Estimates, from a fitted model

# ML-estimated elastic constant C44 [gigapascals]; ML-estimated Debye temperature [kelvin]; ML-estimated isotropic shear modulus [GPa]; ML-estimated bulk modulus [GPa]
Zr0.98Sc0.02O1.9804: 85 590 92 180
Cu1.42Pd0.58: 73 310 47.6 155
CsCuI3: 6.0 110 6.0 13.1
Re3O: 130 380 153 352
CsH3Te2O8: 15.5 260 19.1 34.8
V0.45Cr0.55: 55 490 74 194
ZrW1.7Re0.3O8: 27.9 320 31.2 84
Tl3SbSe3: 8.5 110 6.4 19.2
NiCoV: 126 480 88 201
Be1.96Zn0.04SiO4: 91 920 98 206
cubic Ta0.82Rh0.18 (#225): 78 260 76 220
GeC: 178 740 164 198
Tm2ZnSe4: 29.8 220 25.7 62
InSbS4: 19.0 210 15.2 27.1
CrNiSn: 54 310 45.8 108
Ta0.97Re0.03: 83 260 74 204
Sm3Nb6Pt2: 37.0 230 40.0 127
Hf0.9Y0.1O1.909: 74 460 94 192
LuNi2P2C: 76 380 78 171
hexagonal YbCo2Ir9 (#191): 152 330 138 282
MnMo6: 101 440 113 248
RhAu: 89 250 58 207
Ge3Ga2(SiO4)3: 28.3 450 43.2 68